amorphous Sb21Si12Se67 was studied in an ML model of a learned potential, where its density equals 4.4 g/cm³.

amorphous Ge42As15Sb15S28 was studied in an ML model of a learned potential, where its density equals 4.5 g/cm³.

Within an ML model of a learned potential, 57.5SiO2·14.9Ta2O5·27.6MgO glass is found to have a density of 4.0 g/cm³.

Ga0.47Y0.35La0.18O0.846N0.436 glass was studied in an ML model of a learned potential, where its density equals 5.1 g/cm³.

Al7As48P22Te6Se17 glass was studied in an ML model of a learned potential, where its density equals 4.3 g/cm³.

Within an ML model of a learned potential, Sr0.71Si0.17Sc0.12O0.973N0.172 glass is found to have a density of 4.1 g/cm³.

Within an ML model of a learned potential, amorphous As96Mg4 oxynitride with 16% N is found to have a density of 3.8 g/cm³.

Within an ML model of a learned potential, Al0.64Si0.36O0.948N0.488 glass is found to have a density of 2.9 g/cm³.

Within an ML model of a learned potential, 22.1Ta2O5·35.1TiO2·35.1GeO2·7.8Al2O3 glass is found to have a density of 4.9 g/cm³.

Within an ML model of a learned potential, Te0.66Sr0.22Y0.12O0.933N0.525 glass is found to have a density of 4.7 g/cm³.

Within an ML model of a learned potential, 33.6Y2O3·22.7La2O3·43.8SiO2 glass is found to have a density of 4.9 g/cm³.

Within an ML model of a learned potential, 67TiO2·26.6SiO2·6.4Y2O3 glass is found to have a density of 3.9 g/cm³.

Within an ML model of a learned potential, 50.9SrO·33.5SiO2·15.6Y2O3 glass is found to have a density of 4.2 g/cm³.

Within an ML model of a learned potential, amorphous Sb9Ga5Ge6Te80 is found to have a density of 5.7 g/cm³.

Within an ML model of a learned potential, amorphous As46O41S13 is found to have a density of 3.6 g/cm³.

93.2SiO2·4.7La2O3·2.1TiO2 glass was studied in an ML model of a learned potential, where its density equals 2.5 g/cm³.

Within an ML model of a learned potential, amorphous Ge21Sb8Te49Se22 is found to have a density of 5.1 g/cm³.

Within an ML model of a learned potential, Ge18Si31Se51 glass is found to have a density of 3.6 g/cm³.

Ga20As35Se45 glass was studied in an ML model of a learned potential, where its density equals 4.6 g/cm³.

Within an ML model of a learned potential, 92.5SiO2·7.5La2O3 glass is found to have a density of 2.7 g/cm³.

Ga7Mg6Sb10Te77 glass was studied in an ML model of a learned potential, where its density equals 5.7 g/cm³.

Ga7Ge41Si13Se39 glass was studied in an ML model of a learned potential, where its density equals 4.4 g/cm³.

As33Se21S46 glass was studied in an ML model of a learned potential, where its density equals 3.3 g/cm³.

Within an ML model of a learned potential, amorphous Sb18Si6S76 is found to have a density of 2.9 g/cm³.